Surrogate-model predictions for real and hypothetical materials

LaAu2(PO4)4 (space group C2/m) | ML-r2SCAN and HSE06 | intensity of the strongest infrared line: 5086 km/mol
Cs₂TiTe₃O₁₂ (space group R3̄m) | ML-r²SCAN | estimated minimum direct energy gap: 2.60 eV
BaSmAlSe4 (space group P21/m) | ML-r2SCAN+rVV10 shifted to the HSE06 gap | optical absorption edge at 1 μm⁻¹ (direct transitions only): 2.99 eV
Na3PtSc3O8 (space group R-3m) | ML-r²SCAN | mn* parallel to the (001) plane: 0.84 mₑ
LuCr₃Se₅ (space group C2/m) | ML-r²SCAN | logarithmic derivative of the magnetic moment with respect to volume: 0.40
Ag₂ZnTiO₄ (space group I4̄) | ML-r²SCAN | electron effective mass including polaronic renormalisation: 0.62 mₑ
Ni4Pd13Sn3 (space group P-3) | ML-r²SCAN | optical dielectric constant (real part, 633 nm): -9.1
film of ScIn₃ on Ge(110) | ML-r2SCAN with HSE06 band edges (remark: this method failed a lab check) | p-SBH: 0.19 eV